CaAgSn$_{2}$O$_{4}$ (P2/m, No. 10) / ML-r2SCAN / spectral reflectance R(λ) at 650 nm 23.5 %
Mg$_{4}$ZnRh (I4/mcm, No. 140) / ML-r2SCAN / spectral reflectance R(λ) at 650 nm 69.4 %